Values estimated by a neural network for possibly hypothetical materials (not simulated directly).

cubic YN(100)/orthorhombic Ca₂Si(100) heterostructure, coincidence cell 3 | ML-r²SCAN+rVV10 with HSE06 band edges | valence band offset Ev(YN) − Ev(Ca₂Si): -1.28 eV
C15 W₂Zr (111) surface | ML-r²SCAN | electron work function: 2.99 eV
bcc vanadium, dilute solid solution of platinum | ML-r²SCAN | solution energy referenced to the solute's elemental chemical potential: -2.25 eV
Ag2ZnF4 in Pmn21, (010) surface, from the bulk band edges | ML-r²SCAN+rVV10 | ionization energy: 6.67 eV
bilayer LiVCl6 | ML-r²SCAN+rVV10 (remark: this method failed a lab check) | work of separation: 0.236 J/m^2
CdB₄N₄ (30-31) surface in P-6m2 | ML-r²SCAN | γ_surf: 1.37 J/m^2
SnAlY in P6₃/mmc | ML-PBEsol+SOC | resistivity ρ at 300 K: 25.7 μΩ-cm
NbS/diamond(110) Schottky junction | ML-r²SCAN | interface energy: 3.84 J/m^2
Ac₂CaN₃ in C2/m, neutral missing N atom, N-rich conditions | ML-r²SCAN | formation enthalpy: -0.46 eV
SiGe–TaO₁.₈₂N₀.₄₅ interface | ML-r²SCAN with hybrid band edges (remark: a learned potential made the glass; this method failed a lab check) | CBO (Ta₁O₁.₈₂N₀.₄₅ relative to SiGe): 0.66 eV
MnSb3O6 in R-3 | ML-r²SCAN+U+rVV10 | modulus of rigidity: 22.4 GPa
melt-quenched amorphous S₀.₃₉As₀.₃₃Sb₀.₂₂Ga₀.₀₆ | an ML model of a learned potential | ρ: 4.23 g/cc